Predictions of a model fitted to DFT for known or invented materials (not calculations)

* O8Si3Zn2 (P4_332, no. 212), 300 K: ML-r²SCAN tunnelling contribution as a percentage of thermal conductivity 5.6
* AgBiCa2S4 (Fmm2, no. 42): ML-r2SCAN+rVV10 and r2SCAN absolute value of the hydrostatic piezoelectric charge coefficient 22.87 pC/N
* AuMoNb2 (P4/mmm, no. 123): ML-r²SCAN average volume per atom 17.1 Å^3/atom
* BaF6Sn (R-3, no. 148), Bi incorporated on the Sn sublattice (Bi_Sn), at the allowed chemical potentials that minimize its formation energy: ML-r2SCAN with HSE06 band edges (remark: further charges may be stable) ΔE_f(q = +1) with the Fermi energy at the VBM -2.52 eV
* CsCd7S9 (P2/c): ML-r2SCAN+rVV10 shifted to the HSE06 gap ideal PCE at 0.5 μm absorber thickness (direct transitions only) 22.2 %
* CdO6PtSr3 (R-3c, no. 167): ML-r²SCAN vibrational free energy F_vib at T = 200 K 37.7 meV/atom
* In2Pd2V3 (Cmmm, no. 65): ML-r²SCAN modulus of hydrostatic compression 118 GPa
* Mo3PdZr2 (P6_3/mmc, no. 194): ML-r²SCAN CIE L* 82.6
* GeNiO6W (P-1, no. 2): ML-r2SCAN+U E(lowest non-FM order) − E(FM) -4 meV per magnetic atom
* La2O3 (R-3c): ML-r2SCAN shifted to the HSE06 gap ideal PCE at 0.5 μm absorber thickness (direct transitions only) 0.0 %
* OsP4 (P-1, no. 2): ML-r2SCAN+rVV10 atomisation energy per atom 5.02 eV atom⁻¹
* Cu4La5Zn (P4/mmm, no. 123): ML-r²SCAN unscreened Drude plasma frequency ħω_p 4.70 eV